ML-r²SCAN gives a (10-11)-oriented surface of Mg2Co3Si (P6_3/mmc, no. 194) a surface energy of 1.86 J/m². ML-r²SCAN gives a (20-1)-oriented surface of iron distannide (C2/m, no. 12) a surface energy of 0.53 J/m². ML-r2SCAN+rVV10 gives a (101)-oriented surface of Ni3Te (I-4, no. 82) a surface energy of 0.97 J/m². ML-r²SCAN gives a (11-20)-oriented surface of Zr4Si2IrC4 (P-6m2, no. 187) a surface energy of 2.03 J/m². ML-r²SCAN gives a (10-13)-oriented surface of Y2TiIr3 (P6_3/mmc, no. 194) a surface energy of 1.86 J/m². ML-r²SCAN predicts that a (001)-oriented surface of YSn2Ge (I-42m, no. 121) has a surface energy of 0.66 J/m². ML-r²SCAN gives a (11-22)-oriented surface of LiTaW2ON4 (P-6c2, no. 188) a surface energy of 2.31 J/m². ML-r²SCAN predicts that a (111)-oriented surface of SrCa3CdO5 (Immm, no. 71) has a surface energy of 0.95 J/m².